Machine-learning estimates, not calculations

NaTl-type LiGa (110) on cubic MgRh2O4 (110) | surrogate r2SCAN+rVV10 (remark: this method failed a lab check: work of separation) | separation work: 3.4 J m⁻²
tetragonal InBi (001) on cubic TlBr (100) | surrogate r2SCAN+rVV10 (remark: this method failed a lab check: work of separation) | separation work: 0.22 J m⁻²
P-3m1 PtSe2(0001) on R-3m AgInO2(01-12) | surrogate r2SCAN+rVV10 (remark: this method failed a lab check: work of separation) | separation work: 0.57 J m⁻²
bcc Li (100) on orthorhombic Pd3B (110) | surrogate r2SCAN+rVV10 | separation work: 2.69 J m⁻²